Surrogate-model predictions

| Formula | Theory | Remark | Work of interfacial separation [J/m2] |
|---|---|---|---|
| VIr₃(111) on an InGaSb₂(100) [zincblende (110)] substrate | surrogate r2SCAN+rVV10 | this method failed a lab check: work of separation | 2.15 |
| P6/mmm VB2(10-12) on Im-3m Cs(110) | surrogate r2SCAN+rVV10 | - | 1.1 |